These calculated values have been blurred a little, so none is exact.

System: monolayer MoTeSe stacked on monolayer SnS2 (remark: this method failed a lab check: barrier for holes); functional: approximate r²SCAN+rVV10 with HSE06 band edges; hole barrier from the lower sheet into the upper: about -2.03 eV.
Approximate r²SCAN+rVV10 with HSE06 band edges puts the hole barrier from the lower sheet into the upper for monolayer PtSeTe stacked on monolayer Mo0.25W0.75Te2 (remark: this method failed a lab check: barrier for holes) at -0.2 eV.
With the approximate r²SCAN+rVV10 with HSE06 band edges functional, the hole barrier from the lower sheet into the upper for monolayer MoTeSe stacked on monolayer PbI2 (remark: this method failed a lab check: barrier for holes) works out to about -0.76 eV.
The approximate r²SCAN+rVV10 with HSE06 band edges data give the hole barrier from the lower sheet into the upper for monolayer PtSeTe stacked on monolayer WTeSe (remark: this method failed a lab check: barrier for holes) as about -0.76 eV.
The approximate r²SCAN+rVV10 with HSE06 band edges hole barrier from the lower sheet into the upper for monolayer PtSeS stacked on monolayer Mo0.25W0.75Te2 (remark: this method failed a lab check: barrier for holes) is about 1.95 eV.
Question: For monolayer PtSeS stacked on monolayer BiOBr (remark: this method failed a lab check: barrier for holes), what is the hole barrier from the lower sheet into the upper in approximate r²SCAN+rVV10 with HSE06 band edges? Answer: -1.6 eV.
We consider monolayer WS2 stacked on monolayer Mo0.25W0.75Te2 (remark: this method failed a lab check: barrier for holes), for which the approximate r²SCAN+rVV10 with HSE06 band edges hole barrier from the lower sheet into the upper is 1.29 eV.
Estimated hole barrier from the lower sheet into the upper for monolayer Mo0.25W0.75Se2 stacked on monolayer MoSeS (remark: this method failed a lab check: barrier for holes) (approximate r²SCAN+rVV10 with HSE06 band edges): -0.27 eV.
In this work, the hole barrier from the lower sheet into the upper for monolayer PtSeS stacked on monolayer In2Se3-tet (remark: this method failed a lab check: barrier for holes) at the approximate r²SCAN+rVV10 with HSE06 band edges level is 1.29 eV.
Within approximate r²SCAN+rVV10 with HSE06 band edges, the hole barrier from the lower sheet into the upper for In2Se3-oct on GeS (remark: unreliable, as it has next to no gap; this method failed a lab check: barrier for holes) comes to 1.05 eV.
The entry for MoTeSe on ZrSSe (remark: this method failed a lab check: barrier for holes) records the approximate r²SCAN+rVV10 with HSE06 band edges hole barrier from the lower sheet into the upper as about -0.28 eV.
In the approximate r²SCAN+rVV10 with HSE06 band edges description of PtTeSe on GaS (remark: this method failed a lab check: barrier for holes), the hole barrier from the lower sheet into the upper is -1.3 eV.
